- Ce6Mg23P in Fm-3m: ML-r²SCAN bulk resistivity at room temperature 113 micro-ohm cm
- BaCr2GeN2 in P2_1/m: ML-r²SCAN predicted band-gap energy 0.00 eV
- a-Se-W-Te (31 at.% W and 8 at.% Te, balance Se): ML-r2SCAN+rVV10 (remark: a learned potential made the glass) mass density 7.06 g/cm^3
- SrCaLa14 in P4/mmm, (212) surface: ML-r²SCAN work function 2.91 eV